Machine-learning estimates, not calculations

1. Fm-3m LaTe(100) on Pm-3m ScPt(110): ML-predicted r2SCAN+rVV10 work of separation W_sep 1.14 J m⁻²
2. PbBr2(001) covered by W2C(010): ML-predicted r2SCAN+rVV10 (remark: this method failed a lab check: work of separation) work of separation W_sep 1.39 J m⁻²
3. CuBr(100) covered by Ir3Si4(100): ML-predicted r2SCAN+rVV10 (remark: this method failed a lab check: work of separation) work of separation W_sep 1.36 J m⁻²
4. InBi(001) covered by TiAl3(101): ML-predicted r2SCAN+rVV10 work of separation W_sep 1.64 J m⁻²
5. K2PtCl6(111) covered by RhSi(111): ML-predicted r2SCAN+rVV10 (remark: this method failed a lab check: work of separation) work of separation W_sep 1.24 J m⁻²
6. LiBr(100) covered by Ba2PbO4(001): ML-predicted r2SCAN+rVV10 work of separation W_sep 0.46 J m⁻²
7. AlNbO4(110) covered by CsAuCl3(112): ML-predicted r2SCAN+rVV10 work of separation W_sep 0.48 J m⁻²
8. I41/amd HfSiO4(100) on P-3m1 MgAl2C2(0001): ML-predicted r2SCAN+rVV10 work of separation W_sep 1.27 J m⁻²
9. Ta(111) covered by Ir3Si(101): ML-predicted r2SCAN+rVV10 work of separation W_sep 5.7 J m⁻²
10. AgGaTe2(101) covered by Sb2S3(100): ML-predicted r2SCAN+rVV10 work of separation W_sep 0.22 J m⁻²
11. Lu2Sn2O7(110) covered by Cs2PbCl6(110): ML-predicted r2SCAN+rVV10 work of separation W_sep 0.58 J m⁻²
12. VIr3(111) covered by PdSb2(111): ML-predicted r2SCAN+rVV10 work of separation W_sep 2.89 J m⁻²
13. CuAl2(211) covered by NbIr3(111): ML-predicted r2SCAN+rVV10 work of separation W_sep 4.46 J m⁻²
14. SiS2(100) covered by Cu3Sn(100): ML-predicted r2SCAN+rVV10 (remark: this method failed a lab check: work of separation) work of separation W_sep 0.23 J m⁻²
15. Immm LiC(011) on I-42m Zr3GeO8(001): ML-predicted r2SCAN+rVV10 work of separation W_sep 1.05 J m⁻²
16. Na3P(10-10) covered by WC(10-10): ML-predicted r2SCAN+rVV10 (remark: this method failed a lab check: work of separation) work of separation W_sep 0.94 J m⁻²
17. PtSi(011) covered by Pt3Sn(111): ML-predicted r2SCAN+rVV10 (remark: this method has passed no lab check, and failed one on pairs that react) work of separation W_sep 2.95 J m⁻²
18. Sn(110) covered by YCo5(10-10): ML-predicted r2SCAN+rVV10 work of separation W_sep 3.14 J m⁻²
19. AgLaOS(001) covered by SrZn2As2(10-11): ML-predicted r2SCAN+rVV10 work of separation W_sep 1.34 J m⁻²
20. Th3N4(0001) covered by GeSe(100): ML-predicted r2SCAN+rVV10 work of separation W_sep 0.69 J m⁻²
21. C54-type TiSi2(111) covered by Pt3Sn(111): ML-predicted r2SCAN+rVV10 (remark: this method has passed no lab check, and failed one on pairs that react) work of separation W_sep 3.03 J m⁻²
22. TaGe2(0001) covered by Mn2Au(001): ML-predicted r2SCAN+rVV10 work of separation W_sep 3.07 J m⁻²
23. KMgF3(100) covered by YSe(100): ML-predicted r2SCAN+rVV10 (remark: this method failed a lab check: work of separation) work of separation W_sep 0.51 J m⁻²
24. InBi(001) covered by NiB(111): ML-predicted r2SCAN+rVV10 work of separation W_sep 0.78 J m⁻²